At the ML-r²SCAN+rVV10 level, Fm-3m Ag(100) on Pnnm RuAs2(101) (remark: this method failed a lab check) shows a work of separation W_sep of 2.03 J/m2.